Machine-learning estimates, not calculations

Formula, Space group, System, Functional, Result
3C-SiC, -, Lu substituting for Si in the first coordination shell of the B_Si substitutional defect, surrogate HSE06, binding energy in the neutral charge state 1.33 eV
"In0.5Ga0.5As, with In and Ga in alternate (001) planes (the real alloy is mostly random)", -, aluminum atom occupying a gallium site next to a fluorine atom at an interstitial site, estimated HSE06, binding energy with pair and constituents neutral 0.25 eV
rutile GeO2, -, Al_Ge-Zr_Ge complex, ML-HSE06, binding energy for Al_Ge(-1) + Zr_Ge(0) → Al_Ge–Zr_Ge(-1) 0.03 eV
anatase TiO2, I41/amd, complex of one F atom in place of a host O atom and one La atom in place of a host Ti atom at nearest-neighbour separation, ML-estimated HSE06, association energy for F_O(+1) + La_Ti(+1) → F_O–La_Ti(+2) 0.09 eV
monoclinic ZrO2, -, N_O-Te_O complex, surrogate HSE06, binding energy in the neutral charge state 1.03 eV
"Hf0.5Zr0.5O2 in hafnia's polar orthorhombic form, with Hf and Zr in alternate (001) planes", -, nearest-neighbour configuration of a single Sc atom replacing Zr and a single Ge atom replacing Hf, ML-estimated HSE06, binding energy at E_F = the conduction band's bottom -0.15 eV
monoclinic HfO2, -, Co interstitial paired with a Li_i interstitial, estimated HSE06, energy released by the reaction Co_i(-1) + Li_i(-1) → Co_i–Li_i(-2) 0.25 eV
zinc-blende GaP, F-43m, F_P-N_P complex, ML-HSE06, binding energy with pair and constituents neutral 0.43 eV
zinc-blende GaAs, -, Lu on Ga's site next to Zn on Ga's site, ML-predicted HSE06, "energy lowering upon pairing, Lu_Ga(0) + Zn_Ga(-1) → Lu_Ga–Zn_Ga(-1) 0.03 eV"
CaF2, Fm-3m, O on the F site paired with a Te_F substitution, ML-predicted HSE06, binding energy at E_F = mid-gap 1.1 eV
hexagonal La2O3, -, Cr atom at an interstitial site beside a Ge_La substitution, ML-estimated HSE06, "complex binding energy, Ge_La(-3) + Cr_i(-1) → Ge_La–Cr_i(-4) 0.92 eV"
litharge-type SnO, -, Cl_O substitution paired with substitutional N on the O sublattice, ML-predicted HSE06, binding energy associated with Cl_O(+1) + N_O(-1) → Cl_O–N_O(0) 0.35 eV
bixbyite In2O3, -, substitutional Ti on the In site in the first coordination shell of S occupying one O site, estimated HSE06, pair binding energy at total charge +3 -0.32 eV
2H-MoS2, P63/mmc, O_S-Si_Mo complex, surrogate HSE06, binding energy of the complex formed via O_S(0) + Si_Mo(-2) → O_S–Si_Mo(-2) 0.22 eV
sphalerite (ZnS), -, nearest-neighbor pair of a Ni_i interstitial and interstitial N, ML-HSE06, pair binding energy (N_i(+1) + Ni_i(+1) → N_i–Ni_i(+2)) 0.43 eV
diamond-cubic Ge, Fd-3m, Te at a site normally held by Ge and an interstitial Li atom side by side, estimated HSE06, binding energy for Te_Ge(+2) + Li_i(+1) + 2 e⁻ → Te_Ge–Li_i(+1) 0.06 eV
diamond, -, B occupying one C site and an extra H atom between lattice sites on neighbouring sites, surrogate HSE06, binding energy (positive if they attract) (B_C(-1) + H_i(-1) → B_C–H_i(-2)) -1.33 eV
cubic BAs, F-43m, C_B-H_i pair, surrogate HSE06, binding energy of the pair in charge state +1 0.74 eV
wurtzite GaN, -, "extra, interstitial fluorine atom paired with interstitial nitrogen", estimated HSE06, binding energy for E_F pinned at mid-gap 1.08 eV
α-Al2O3, -, Ta_Al-Ti_Al complex, ML-predicted HSE06, binding energy (Fermi level at mid-gap) 0.18 eV
wurtzite AlN, -, Fe at a site normally held by Al adjacent to one Si atom in place of a host Al atom, surrogate HSE06, binding energy in the neutral charge state 2.9 eV
zinc-blende GaSb, -, zirconium at a gallium site paired with a sodium interstitial, ML-predicted HSE06, binding energy (positive if they attract) (between neutral defects) 0.09 eV
cubic Sc2O3, -, Nb occupying one Sc site immediately neighbouring Ti on the Sc sublattice, surrogate HSE06, binding energy (positive if they attract) (Nb_Sc(+1) + Ti_Sc(+1) → Nb_Sc–Ti_Sc(+2)) -0.06 eV
"crystalline InGaZnO4, with Ga and Zn ordered in rows", -, F at an O site paired with W replacing an In atom, ML-estimated HSE06, binding energy (Fermi level at the conduction band's bottom) -0.35 eV